crystal, space group, functional, static dielectric constant κ
orthorhombic RbC6O2Br4, P2_12_12_1, ML-HSE06, 4.63